Values estimated by a neural network for possibly hypothetical materials (not calculations):

When AlCo3Sn3Rh19 in R-3m is calculated with ML-r2SCAN, the unscreened plasma frequency is 3.4 eV.